- Zn<sub>3</sub>Ga<sub>4</sub>Cr<sub>2</sub>O<sub>12</sub> (#130): ML-r2SCAN+U shifted to the HSE06 gap theoretical maximum power conversion efficiency of a 0.5 μm thick solar cell from direct absorption 0.0 %
- Ca<sub>6</sub>IrCu (#148): ML-r2SCAN log-log slope of magnetic moment versus volume -0.15
- Mn2OsC6N6 (No. 162): ML-r2SCAN shifted to the HSE06 gap Abbe number V<sub>d</sub> 24.5
- Zr2Te (C2/c): ML-r2SCAN optical reflectivity R at 550 nm 49.5 %